Values estimated by a neural network for materials that may not exist

ML-r2SCAN predicts that hexagonal Nb₅Ag₃Pd (P6₃/mcm, #193) has an elastic constant (C11) of 255 GPa.

ML-r²SCAN+rVV10 with HSE06 band edges predicts that P63/mmc Hf2S(0001) on Fm-3m NaF(100) (remark: this method failed a lab check) has a hole barrier of 7.29 eV.